amorphous La53Y33Nb14 oxide was studied in ML-r2SCAN+rVV10 (remark: a learned potential made the glass), where its energy of formation equals -3.64 eV per atom.

glassy Fe₀.₅₁C₀.₂₁B₀.₁₇Co₀.₁₁ was studied in ML-r2SCAN (remark: a learned potential made the glass), where its energy of formation equals 0.19 eV per atom.